Surrogate-model predictions

At the ML-estimated r2SCAN+rVV10 level, tetragonal K$_{2}$UO$_{4}$(001) with a cubic RuAl(100) overlayer (remark: this method failed a lab check: work of separation) shows a work of separation of 0.91 J/m².

At the ML-estimated r2SCAN+rVV10 level, the interface between Cd(0001) and BaO-terminated BaTiO$_{3}$(001) (remark: this method failed a lab check: a work of adhesion's change between two substrates) shows a work of separation of 0.49 J/m².

According to ML-estimated r2SCAN+rVV10, orthorhombic CaZrO$_{3}$(100) with a trigonal Si$_{3}$N$_{4}$(10$\bar{1}$0) overlayer has a work of separation of 3.66 J/m².

At the ML-estimated r2SCAN+rVV10 level, rhombohedral Pt$_{2}$Te$_{3}$(0001) with an orthorhombic ZrTe$_{5}$(010) overlayer shows a work of separation of 0.26 J/m².